The following values are all machine-learning estimates of the named functional's results, rather than calculations or measurements. Some random noise has been added.

Within the estimated HSE06 approximation, the binding energy (separated minus paired, all defects neutral) for the O interstitial and an extra Au atom between lattice sites side by side in anatase TiO2 takes the value 0.4 eV.
Estimated HSE06 binding energy (drop in energy from two distant neutral defects to one neutral pair) for the Ni_i defect captured by a vacancy left by a missing S atom in ZnS (F-43m): 2.5 eV.
Turning to a single Se atom replacing O and Te on the O sublattice in adjacent positions in the α-Al2O3 lattice, the estimated HSE06 binding energy (drop in energy from two distant neutral defects to one neutral pair) amounts to about -0.2 eV.
With estimated HSE06, the neutral-pair binding energy for substitutional C on the O site immediately neighbouring an extra Nb atom between lattice sites in litharge-type SnO is about 1.8 eV.
In the estimated HSE06 description of the nearest-neighbour pair of substitutional Ba on the N site and an extra Pd atom between lattice sites in orthorhombic Si2N2O (remark: all defects neutral), the defect-defect binding energy is 5.6 eV.
Q: What is the estimated HSE06 binding energy (energy released when two neutral defects form a neutral pair) for Si at a site normally held by Hf immediately neighbouring Bi substituting for Hf in monoclinic HfO2? A: 0.7 eV.
For the pair binding energy (neutral charge states, negative if unbound) of the nearest-neighbour pair of the Ni interstitial and Mo at a site normally held by Si in SiC (P63mc), estimated HSE06 yields 2.81 eV.
Modelling an adsorbed Cu atom in the first coordination shell of Fe on the Mo sublattice in monolayer MoS2 with estimated HSE06, one finds that the neutral-pair binding energy (positive when the pair is more stable than its separate neutral parts) is about 1.65 eV.
